Estimates from a network trained on simulations for real and hypothetical materials.

| Compound | Functional | Remark | Electron barrier [eV] |
|---|---|---|---|
| a-Ti$_{0.7}$Y$_{0.3}$O$_{1.85}$ gate dielectric on GaP | ML-r2SCAN with hybrid band edges | a learned potential made the glass; this method failed a lab check | 0.36 |
| a-Y$_{0.8}$Hf$_{0.2}$O$_{1.6}$ gate dielectric on 4H-SiC | ML-r2SCAN with hybrid band edges | a learned potential made the glass; this method failed a lab check | 0.10 |
| amorphous Sm0.6P0.4O1.9 on 4H-SiC | ML-r2SCAN with hybrid band edges | a learned potential made the glass; this method failed a lab check; 4f levels left out | 2.02 |
| amorphous Al2Mg2O5 on monolayer WS2 | ML-r2SCAN with hybrid band edges | a learned potential made the glass; this method failed a lab check | 2.49 |
| amorphous Si0.9Al0.1O1.67N0.19 on 4H-SiC | ML-r2SCAN with hybrid band edges | a learned potential made the glass; this method failed a lab check | 2.67 |
| a-ZrO$_{0.8}$N$_{0.8}$ gate dielectric on Si | ML-r2SCAN with hybrid band edges | a learned potential made the glass; this method failed a lab check | 0.38 |
| a-GeO$_2$ gate dielectric on SiGe$_3$ | ML-r2SCAN with hybrid band edges | a learned potential made the glass; this method failed a lab check | 1.12 |
| a-La$_2$Si$_2$O$_7$ gate dielectric on 3C-SiC | ML-r2SCAN with hybrid band edges | a learned potential made the glass; this method failed a lab check | 3.41 |
| a-Nd$_2$O$_3$ gate dielectric on InAs | ML-r2SCAN with hybrid band edges | a learned potential made the glass; this method failed a lab check; 4f levels left out | 2.98 |
| amorphous P0.6Hf0.4O2.3 on GaN | ML-r2SCAN with hybrid band edges | a learned potential made the glass; this method failed a lab check | 3.71 |
| amorphous Ti0.7Sc0.3O1.85 on InGaAs2 | ML-r2SCAN with hybrid band edges | a learned potential made the glass; this method failed a lab check | 1.66 |
| amorphous B0.6Mg0.4O0.79N0.34 on 4H-SiC | ML-r2SCAN with hybrid band edges | a learned potential made the glass; this method failed a lab check | 1.84 |
| a-Hf$_{0.7}$Ta$_{0.3}$O$_{2.15}$ gate dielectric on SiGe | ML-r2SCAN with hybrid band edges | a learned potential made the glass; this method failed a lab check | 1.59 |
| a-Sc$_{0.9}$Nd$_{0.1}$O$_{1.29}$N$_{0.14}$ gate dielectric on GaN | ML-r2SCAN with hybrid band edges | a learned potential made the glass; this method failed a lab check; 4f levels left out | 1.53 |
| amorphous Sc0.8B0.2O1.5 on GaAs | ML-r2SCAN with hybrid band edges | a learned potential made the glass; this method failed a lab check | 2.27 |
| a-Si$_{0.8}$B$_{0.2}$O$_{1.38}$N$_{0.35}$ gate dielectric on SiGe | ML-r2SCAN with hybrid band edges | a learned potential made the glass; this method failed a lab check | 3.45 |